Calculated results with some random noise added

m-hafnia, pair made of a Zr-on-Hf substitution and a Sc-on-Hf substitution by approximate HSE06 => trap depth Ec − Et (0/+) 5.09 eV
wurtzite aluminum nitride, pair made of a C-on-N substitution and a B-on-Al substitution by approximate HSE06 => trap depth Ec − Et (-/0) 3.4 eV
HfZrO4 (Pc), Sr on Hf's site next to Y on Hf's site, an ordered alloy by approximate HSE06 => Eb for neutral pair from neutral constituents (energy cost of separating the pair) 0.76 eV
4H-silicon carbide (P6₃mc), pair made of a F interstitial defect and an Al-on-Si substitution by approximate HSE06 => Eb for Al_Si⁻ + Fᵢ⁻ → (Al_Si–Fᵢ)²⁻ (energy cost of separating the pair) 0.17 eV
β-gallium(III) oxide (C2/m), pair made of a H interstitial defect and a Ti-on-Ga substitution by approximate HSE06 => Eb for neutral pair from neutral constituents (energy cost of separating the pair) 0.44 eV
corundum (aluminum oxide), pair made of a La-on-Al substitution and a C-on-Al substitution by approximate HSE06 (remark: C_Al–La_Al(-4) has rearranged away from the named sites; the host may rearrange around C_Al–La_Al(-4); C_Al–La_Al(-4) may not be converged; C_Al–La_Al(-5) can rearrange into a lower defect; C_Al–La_Al(-5) has rearranged away from the named sites; the host may rearrange around C_Al–La_Al(-5); C_Al–La_Al(-5) may not be converged) => trap level Et − Ev (5-/4-) 6.7 eV
monoclinic ZrO2 (P21/c), C on O's site next to Nb on Zr's site by approximate HSE06 (remark: the host may rearrange around C_O–Nb_Zr(+5); C_O–Nb_Zr(+5) may not be converged; the host may rearrange around C_O(+4)) => Eb for C_O⁴⁺ + Nb_Zr⁺ → (C_O–Nb_Zr)⁵⁺ (energy cost of separating the pair) -0.58 eV
wurtzite gallium(III) nitride, pair made of a Li interstitial defect and a Mg-on-Ga substitution by approximate HSE06 => Eb for Mg_Ga⁻ + Liᵢ⁺ → (Mg_Ga–Liᵢ)⁰ (energy cost of separating the pair) 0.37 eV